Approximate values from a learned model.

When non-crystalline Zr<sub>19.1</sub>Nb<sub>9.1</sub>Ta<sub>3.1</sub>O<sub>68.7</sub> is calculated with ML-r2SCAN+rVV10 (remark: a learned potential made the glass), the energy of formation ΔE<sub>f</sub> is -3.35 eV/atom.
We ran ML-DFT-r2SCAN on the Ca6 O1 (10-12) surface in P6<sub>3</sub>cm and found that its specific surface energy is 0.52 J/m².
We ran ML-r2SCAN+rVV10 on the N1 O1 Te1 (001) surface in C2/m (from the bulk band edges) and found that its IP is 4.98 eV.
When the In<sub>0.875</sub>Al<sub>0.125</sub>As<sub>0.375</sub>P<sub>0.625</sub>/Zn<sub>x</sub>Mg<sub>1−x</sub>Se (x = 0.0625) heterojunction on Zn<sub>0.5</sub>Cd<sub>0.5</sub>Se(001) is calculated with ML-HSE06 with spin–orbit coupling (remark: this method failed a lab check), the conduction band offset of Zn<sub>0.0625</sub>Mg<sub>0.9375</sub>Se with respect to In<sub>0.875</sub>Al<sub>0.125</sub>As<sub>0.375</sub>P<sub>0.625</sub> is 0.69 eV.
We ran ML-DFT-r2SCAN on Be1 C2 Si1 W1 in P3m1 and found that its shear modulus μ is 164 GPa.
We ran ML-r2SCAN with HSE06's shift on non-crystalline Ta<sub>22.1</sub>Ti<sub>4.7</sub>Pb<sub>4.4</sub>O<sub>68.9</sub> (remark: a learned potential made the glass; this method failed a lab check) and found that its predicted Tauc gap is 4.29 eV.
We ran ML-HSE06 with spin–orbit coupling on the In<sub>0.5</sub>Ga<sub>0.5</sub>P<sub>0.125</sub>Sb<sub>0.875</sub>/In<sub>0.1875</sub>Al<sub>0.75</sub>Ga<sub>0.0625</sub>As<sub>0.9375</sub>Sb<sub>0.0625</sub> heterojunction on InP<sub>0.875</sub>Sb<sub>0.125</sub>(001) (remark: this method failed a lab check) and found that its conduction band offset of In<sub>0.1875</sub>Al<sub>0.75</sub>Ga<sub>0.0625</sub>As<sub>0.9375</sub>Sb<sub>0.0625</sub> with respect to In<sub>0.5</sub>Ga<sub>0.5</sub>P<sub>0.125</sub>Sb<sub>0.875</sub> is 0.16 eV.
We ran ML-DFT-r2SCAN on Cu2 La1 O7 Sr2 Tl1 in Pmm2 and found that its m<sub>e</sub>* is 0.92 m0.